{"compound": "ordered Ga0.5Al0.5Sb", "space_group": "P-4m2", "system": "Fe incorporated on the Ga sublattice (Fe_{Ga}), in the growth that favours it most", "method": "ML-r2SCAN+rVV10 with HSE06 band edges", "remark": "further charges may be stable", "midgap formation energy [eV]": 1.34}
{"compound": "HgMgTe2", "space_group": "I-42d", "system": "Mg vacancy, in the growth that favours it most", "method": "ML-r2SCAN with HSE06 band edges", "remark": "further charges may be stable", "midgap formation energy [eV]": 1.13}